monoclinic W2BaO6 (C2/m, monoclinic), at 300 K / ML-r2SCAN+U / median lifetime (heat carriers) 7.4 ps
BaCaCrF7 (P21/c), at 300 K / ML-r2SCAN+U / median lifetime (heat carriers) 4.3 ps
orthorhombic AlNaK2Sb2 (Ibam, orthorhombic), at 300 K / ML-r2SCAN+rVV10 / median lifetime (heat carriers) 12.6 ps
rhombohedral ZnBPS (R3m, rhombohedral), at 300 K / ML-r2SCAN meta-GGA / median lifetime (heat carriers) 56 ps
monoclinic chromous phosphate (P21/c, monoclinic), at 300 K / ML-r2SCAN+U / median lifetime (heat carriers) 9.8 ps
monoclinic NiZn2O4 (C2/c, monoclinic), at 300 K / ML-r2SCAN+U / median lifetime (heat carriers) 31.7 ps
tetragonal O4As2S (I-42d, tetragonal), at 300 K / ML-r2SCAN+rVV10 / median lifetime (heat carriers) 4.6 ps
LiSi2As3 (Cc), at 300 K / ML-r2SCAN meta-GGA / median lifetime (heat carriers) 67 ps
Mg9Sn3P2 (P-3m1), at 300 K / ML-r2SCAN meta-GGA / median lifetime (heat carriers) 5.5 ps
PtMgF6 (C2/m), at 300 K / ML-r2SCAN+rVV10 / median lifetime (heat carriers) 9.3 ps
orthorhombic DyLiO2 (Pnma, orthorhombic), at 300 K / ML-r2SCAN meta-GGA / median lifetime (heat carriers) 14.9 ps
CaZnS2 (P3121), at 300 K / ML-r2SCAN meta-GGA / median lifetime (heat carriers) 5.3 ps
monoclinic LaCsP2S6 (P21/c, monoclinic), at 300 K / ML-r2SCAN meta-GGA / median lifetime (heat carriers) 11.8 ps
orthorhombic CuCa2F6 (Cmce, orthorhombic), at 300 K / ML-r2SCAN meta-GGA / median lifetime (heat carriers) 5.6 ps
ZnInNb2O8 (C2/c), at 300 K / ML-r2SCAN meta-GGA / median lifetime (heat carriers) 5.0 ps
monoclinic Na4As2S6 (C2/m, monoclinic), at 300 K / ML-r2SCAN meta-GGA / median lifetime (heat carriers) 4.9 ps
monoclinic CdAl6Ca2O12 (Pc, monoclinic), at 300 K / ML-r2SCAN meta-GGA / median lifetime (heat carriers) 3.26 ps
orthorhombic LiCsO (Pnma, orthorhombic), at 300 K / ML-r2SCAN meta-GGA / median lifetime (heat carriers) 1.43 ps
monoclinic YGdBr6 (C2, monoclinic), at 300 K / ML-r2SCAN+rVV10 / median lifetime (heat carriers) 7.4 ps
monoclinic TiZnMnSe4 (Cm, monoclinic), at 300 K / ML-r2SCAN meta-GGA / median lifetime (heat carriers) 8.6 ps
orthorhombic MgBa2TeSe2 (Pnma, orthorhombic), at 300 K / ML-r2SCAN+rVV10 / median lifetime (heat carriers) 10.3 ps
monoclinic Mo2SnNiEu2AsO13 (Cm, monoclinic), at 300 K / ML-r2SCAN+U / median lifetime (heat carriers) 6.8 ps
trigonal Tm2O2CN2 (P-3m1, trigonal), at 300 K / ML-r2SCAN meta-GGA / median lifetime (heat carriers) 10.1 ps
tetragonal Sn2MnO6 (P42/mnm, tetragonal), at 300 K / ML-r2SCAN+U / median lifetime (heat carriers) 23.1 ps
pyrochlore neodymium stannate, at 300 K / ML-r2SCAN meta-GGA / median lifetime (heat carriers) 24.0 ps
monoclinic arsenic pentaselenide (C2/c, monoclinic), at 300 K / ML-r2SCAN+rVV10 / median lifetime (heat carriers) 3.48 ps
monoclinic AlNa3O3 (P21/c, monoclinic), at 300 K / ML-r2SCAN meta-GGA / median lifetime (heat carriers) 4.07 ps
CsRbHfO3 (P21/m), at 300 K / ML-r2SCAN+U / median lifetime (heat carriers) 3.14 ps
AgGaGeTe4 (I-4), at 300 K / ML-r2SCAN+rVV10 / median lifetime (heat carriers) 34.0 ps
rhombohedral indium(III) bromide (R-3, rhombohedral), at 300 K / ML-r2SCAN+U+rVV10 / median lifetime (heat carriers) 11.0 ps
orthorhombic MgSr2SbAs (Cmc21, orthorhombic), at 300 K / ML-r2SCAN+rVV10 / median lifetime (heat carriers) 12.8 ps
tetragonal TiGeO4 (I-4m2, tetragonal), at 300 K / ML-r2SCAN meta-GGA / median lifetime (heat carriers) 9.9 ps